Values estimated by a neural network:

When Sr9Ca3Sn12Bi4P12 in I-42m is calculated with ML-r²SCAN+rVV10 and r²SCAN, the longitudinal piezoelectric d constant maximised over direction is 2.3 pC/N.

When Na2Al2CdSbTe5As in C2 is calculated with ML-r²SCAN+rVV10 and r²SCAN, the longitudinal piezoelectric d constant maximised over direction is 9.7 pC/N.